Machine-learning estimates, not calculations

Within ML-predicted r2SCAN+rVV10, Be (0001)/RuSi (110) (remark: this method has passed no lab check, and failed one on pairs that react) is found to have an interfacial cleavage energy of 3.18 J/m^2.
Within ML-predicted r2SCAN+rVV10, a Li (110) [Im-3m]/TaO2 (110) [P42/mnm] junction is found to have a work of separation (WoS) of 1.76 J/m^2.
Ama2 Sr2GeSe4(100) on Fm-3m BaF2(110) was studied in ML-predicted r2SCAN+rVV10, where its work of separation (WoS) equals 0.65 J/m^2.
I4/mmm ZrAl3(001) on F-43m CdS(100) was studied in ML-predicted r2SCAN+rVV10 (remark: this method failed a lab check: work of separation), where its work of separation (WoS) equals 1.44 J/m^2.
Within ML-predicted r2SCAN+rVV10, an AlB2 (0001) [P6/mmm]/TiSe2 (0001) [P-3m1] junction is found to have a work of separation (WoS) of 0.83 J/m^2.
Within ML-predicted r2SCAN+rVV10, a ZnS (10-10) [P63mc]/CaMg2As2 (0001) [P-3m1] junction is found to have a work of separation (WoS) of 0.74 J/m^2.
Within ML-predicted r2SCAN+rVV10, a TaSi2 (10-11) [P6422]/RbLuS2 (0001) [R-3m] junction (remark: this method failed a lab check: work of separation) is found to have a work of separation (WoS) of 0.41 J/m^2.
Within ML-predicted r2SCAN+rVV10, a Fe (111) [Im-3m]/Ni3Ge (100) [Pm-3m] junction is found to have a work of separation (WoS) of 4.26 J/m^2.
Within ML-predicted r2SCAN+rVV10, a Nb3Te (111) [Pm-3n]/SrMg2As2 (0001) [P-3m1] junction (remark: this method failed a lab check: work of separation) is found to have a work of separation (WoS) of 2.26 J/m^2.
Within ML-predicted r2SCAN+rVV10, Na (110)/C-terminated Ti3AlC (001) (remark: this method has passed no lab check, and failed one on pairs that react) is found to have an interfacial cleavage energy of 0.94 J/m^2.
P42/nmc HfO2(001) on F-43m AlP(100) was studied in ML-predicted r2SCAN+rVV10, where its work of separation (WoS) equals 1.09 J/m^2.
a Nd (0001) [P63/mmc]/WSe2 (0001) [P63/mmc] junction was studied in ML-predicted r2SCAN+rVV10 (remark: this method failed a lab check: work of separation), where its work of separation (WoS) equals 1.07 J/m^2.